Estimates from a network trained on simulations for known or invented materials (not simulated directly)

Ti2PtCoRh2Ga2 (P-4m2, No. 115) was studied in ML-r2SCAN, where its average interband ε₂ between 800 and 2500 nm equals 24.
Within ML-r2SCAN, YMo4Al8Si (I4/mmm) is found to have an average interband ε₂ between 800 and 2500 nm of 32.